ML estimates.

ML-r2SCAN with HSE06 band edges gives PtCoO2 on 6H-SiC(000-1) (remark: this method failed a lab check) a φ_Bn of 1.54 eV. ML-r2SCAN with HSE06 band edges gives Rh3Se8/GaN(10-10) (remark: this method failed a lab check) a φ_Bn of 1.44 eV. ML-r2SCAN with HSE06 band edges predicts that Ta on β-Ga2O3(001) (remark: this method failed a lab check) has a φ_Bn of 0.01 eV. ML-r2SCAN with HSE06 band edges predicts that LaSi/H-terminated diamond(110) (remark: this method failed a lab check) has a φ_Bn of 3.71 eV. ML-r2SCAN with HSE06 band edges gives TaPt3/Si(110) (remark: this method failed a lab check) a φ_Bn of 0.64 eV. ML-r2SCAN with HSE06 band edges predicts that V3Pd/Si(111) (remark: this method failed a lab check) has a φ_Bn of 0.43 eV. ML-r2SCAN with HSE06 band edges predicts that PtGa2/β-Ga2O3(-201) (remark: this method failed a lab check) has a φ_Bn of 0.55 eV. ML-r2SCAN with HSE06 band edges predicts that TaMoN/AlN(0001) (remark: this method failed a lab check) has a φ_Bn of 2.77 eV.